These calculated values have been blurred a little, so none is exact

* monoclinic HfO2 [P21/c], Sr on Hf's site next to interstitial H: approximate HSE06 (remark: the host may rearrange around Sr_Hf–H_i(+1)) +1/-1 thermodynamic level (from VBM) 0.97 eV
* wurtzite GaN, complex of an As atom occupying a N site and P on the N site: approximate HSE06 transition level for +2/+1 relative to the VBM 1.06 eV
* alpha-Al2O3, Cl atom occupying an O site paired with Mg at an Al site: approximate HSE06 (remark: Cl_O–Mg_Al(-2) has rearranged away from the named sites; the host may rearrange around Cl_O–Mg_Al(-2); at or just beyond a band edge in HSE06) transition level above valence band (0/-2) 8.05 eV
* rutile (TiO2), Al in place of one Ti atom: approximate HSE06 (remark: sensitive to the host's soft mode) transition level above valence band (+1/0) 0.43 eV
* 2H-WSe2 [P63/mmc], P substituting for Se next to a vacancy left by a missing Se atom: approximate HSE06 (remark: P_Se–v_Se(-2) has its parts in two layers) location of ε(-1/-2) above the valence band edge 0.66 eV
* wurtzite AlN, B atom occupying an Al site paired with a Zr_Al substitution: approximate HSE06 0/-1 level, VBM-referenced 5.48 eV
* hexagonal La2O3 [P-3m1], substitutional Si on the La sublattice paired with a H_i interstitial: approximate HSE06 position of the 0/-2 level above the VBM 4.54 eV
* α-quartz SiO2, substitutional S on the O sublattice next to a Zr_Si substitution: approximate HSE06 (remark: the host may rearrange around S_O–Zr_Si(+2)) position of the +2/+1 level above the VBM 1.86 eV
* rhombohedral LaAlO3 [R-3c], complex of the F-on-O substitution and the O monovacancy at nearest-neighbour separation: approximate HSE06 transition level above valence band (+2/+1) 3.75 eV
* diamond cubic Si [Fd-3m], Ga on the Si sublattice directly beside one Mn atom in an interstitial position: approximate HSE06 thermodynamic charge transition level (+1/0) from the valence band 0.81 eV
* HfZrO4 [Pc], gallium substituting for hafnium next to substitutional tantalum on the hafnium sublattice, an ordered alloy: approximate HSE06 (remark: the host may rearrange around Ga_Hf–Ta_Hf(+2)) E(+2/+1) − E_VBM 0.1 eV
* cubic AlAs, Te on the As site next to the Al vacancy: approximate HSE06 -1/-2 thermodynamic level (from VBM) 0.82 eV
* cubic BN, Si_B substitutional defect as a nearest neighbour of substitutional Si on the B site: approximate HSE06 E(+1/0) − E_VBM 4.4 eV